Within ML-r²SCAN+rVV10, GaN(11−20) covered by TiAl(101) (remark: this method failed a lab check) is found to have a separation work of 2.72 J m-2.